Machine-learning estimates for possibly hypothetical materials (not simulated directly):

At the ML-HSE06 hybrid DFT level, ordered Ba0.5Ca0.5Sb2 (Pm, #6) shows an estimated band gap of 0.00 eV.
At the ML-DD-r2SCANH with spin-orbit coupling level, NaLaMnSO2 (R-3m, #166) shows an estimated band gap of 3.84 eV.
According to ML-DD-RSH-CAM with spin-orbit coupling, Ba7Nb4MoO20 (P3m1) has an estimated band gap of 5.30 eV.
At the ML-HSE06 hybrid DFT level, Li2CuF5 (C2/c) shows an estimated band gap of 3.70 eV.